Machine-learning estimates, not calculations

At the surrogate r2SCAN+rVV10 level, KCuO2(010)/BeSiN2(100) shows a work of separation (WoS) of 0.5 J/m^2.
At the surrogate r2SCAN+rVV10 level, P6/mmm YGa2(10-11) on Pnma Bi2S3(100) (remark: this method failed a lab check: work of separation) shows a work of separation (WoS) of 1.1 J/m^2.
At the surrogate r2SCAN+rVV10 level, Nb2Se3(10-1)/Pt(110) shows a work of separation (WoS) of 1.9 J/m^2.
According to surrogate r2SCAN+rVV10, Ca(001) on Al-ended V2AlC(0001) (211 MAX structure) (remark: this method has passed no lab check, and failed one on pairs that react) has an interfacial cleavage energy of 1.6 J/m^2.
According to surrogate r2SCAN+rVV10, YSi(010)/In(101) has a work of separation (WoS) of 1.6 J/m^2.
At the surrogate r2SCAN+rVV10 level, I4/m Ti5Se4(110) on P-421m BaS3(001) (remark: this method failed a lab check: work of separation) shows a work of separation (WoS) of 1.2 J/m^2.
According to surrogate r2SCAN+rVV10, CuAu3(111)/monoclinic MoO2(100) has a work of separation (WoS) of 1.4 J/m^2.
According to surrogate r2SCAN+rVV10, Mg(0001)/NdScO3(001) (remark: this method failed a lab check: work of separation) has a work of separation (WoS) of 1.1 J/m^2.
At the surrogate r2SCAN+rVV10 level, Nb6C5(021)/La2BiO2(103) shows a work of separation (WoS) of 2 J/m^2.
At the surrogate r2SCAN+rVV10 level, P4/nmm LaOCl(001) on C2/m AlNbO4(001) shows a work of separation (WoS) of 0.3 J/m^2.
According to surrogate r2SCAN+rVV10, Pt(111) on top of zinc blende-structured SiC(110) (remark: this method failed its lab check) has an interfacial cleavage energy of 4.2 J/m^2.
At the surrogate r2SCAN+rVV10 level, Au(001) on top of Li3PO4(110) (remark: this method failed a lab check: a work of adhesion's change between two substrates) shows an interfacial cleavage energy of 0.5 J/m^2.
According to surrogate r2SCAN+rVV10, Fm-3m Ni(100) on Pm-3n V3Si(100) has a work of separation (WoS) of 5.4 J/m^2.
At the surrogate r2SCAN+rVV10 level, Sb2TeSe2(0001)/RbHoSe2(11-20) shows a work of separation (WoS) of 0.3 J/m^2.
According to surrogate r2SCAN+rVV10, WS2(0001)/NaMgF3(001) has a work of separation (WoS) of 0.2 J/m^2.
At the surrogate r2SCAN+rVV10 level, BP(111)B/RuAs2(001) shows a work of separation (WoS) of 2.4 J/m^2.